Surrogate-model predictions

Formula & System & Theory & Remark & Result \\
\hline
α-calcium fluoride & Hf dopant on a Ca site next to N at an interstitial site & ML-estimated DFT-HSE06 & shallow levels aren't counted & (2+/3+) level relative to the valence band maximum 2.63 eV \\
baddeleyite-type hafnium oxide & Cu dopant on a Hf site next to a Si dopant on a Hf site & ML-DFT-HSE06 & shallow levels aren't counted & (2-/-) level relative to the valence band maximum 2.03 eV \\
sapphire (alumina) & As dopant on an O site next to a C dopant on an O site & surrogate DFT-HSE06 & shallow levels aren't counted & (0/+) level relative to the valence band maximum 3.74 eV \\
4H-silicon carbide & Sc dopant on a Si site next to a vanadium dopant on a C site & ML-predicted DFT-HSE06 & shallow levels aren't counted & (0/+) level relative to the valence band maximum 0.93 eV \\